{"compound": "YZr3SnOF17", "space_group": "P4mm", "method": "ML-r²SCAN", "m_e* [m0]": 1.67}
{"compound": "tetragonal Ca5PbS6", "space_group": "P4/mbm", "method": "ML-r2SCAN+rVV10, without spin-orbit coupling, over all directions", "m_e* [m0]": 0.38}
{"compound": "tetragonal LiLaPt2O4", "space_group": "P42/mmc", "method": "ML-r²SCAN", "m_e* [m0]": 0.61}
{"compound": "NaCeMg2F8", "space_group": "I422", "method": "ML-r2SCAN+U", "m_e* [m0]": 48}
{"compound": "tetragonal ZnCrLuO6", "space_group": "P42nm", "method": "ML-r2SCAN+U", "m_e* [m0]": 4.4}
{"compound": "orthorhombic BiZn6IO12", "space_group": "Cmmm", "method": "ML-r²SCAN", "m_e* [m0]": 0.32}
{"compound": "tetragonal KGdSe4", "space_group": "P4/nbm", "method": "ML-r2SCAN+rVV10", "m_e* [m0]": 0.57}
{"compound": "rhombohedral C6H12PON3", "space_group": "R3m", "method": "ML-r²SCAN", "m_e* [m0]": 1.95}
{"compound": "monoclinic Rb2Ce2NpS6", "space_group": "C2/m", "method": "ML-r2SCAN+rVV10", "m_e* [m0]": 12.5}
{"compound": "monoclinic C16H20N2", "space_group": "P21/c", "method": "ML-r2SCAN+rVV10", "m_e* [m0]": 4.1}
{"compound": "orthorhombic Cs2Se2SO5", "space_group": "Pnma", "method": "ML-r²SCAN", "m_e* [m0]": 2.57}
{"compound": "orthorhombic HfPb4CO8", "space_group": "Pccm", "method": "ML-r²SCAN", "m_e* [m0]": 0.48}
{"compound": "monoclinic LiTlYBr5", "space_group": "C2/c", "method": "ML-r2SCAN+rVV10", "m_e* [m0]": 1.42}
{"compound": "Cs2MnCl6", "space_group": "C2/c", "method": "ML-r2SCAN+U+rVV10", "m_e* [m0]": 4.6}
{"compound": "monoclinic KCrP2Se4S3", "space_group": "C2", "method": "ML-r2SCAN+rVV10", "m_e* [m0]": 3.5}
{"compound": "K2LaScS4", "space_group": "P2/m", "method": "ML-r2SCAN+rVV10", "m_e* [m0]": 0.80}
{"compound": "triclinic Na2Cd3(As2O7)2", "space_group": "P-1", "method": "ML-r²SCAN", "m_e* [m0]": 0.38}
{"compound": "orthorhombic RbTlAg2Cl4", "space_group": "I222", "method": "ML-r2SCAN+rVV10", "m_e* [m0]": 0.93}
{"compound": "monoclinic AgLaO(SeO4)", "space_group": "C2/c", "method": "ML-r²SCAN", "m_e* [m0]": 0.59}
{"compound": "SrAl2SnO6", "space_group": "P21", "method": "ML-r2SCAN+rVV10", "m_e* [m0]": 0.44}
{"compound": "orthorhombic SbPS3", "space_group": "Pnma", "method": "ML-r2SCAN+rVV10", "m_e* [m0]": 0.45}
{"compound": "rhombohedral KMgBe2As3O7", "space_group": "R3", "method": "ML-r²SCAN", "m_e* [m0]": 1.29}
{"compound": "orthorhombic BaNd2ZnO5", "space_group": "Pmmn", "method": "ML-r²SCAN", "m_e* [m0]": 0.89}
{"compound": "triclinic C17H18O3Se", "space_group": "P-1", "method": "ML-r2SCAN+rVV10", "m_e* [m0]": 6.6}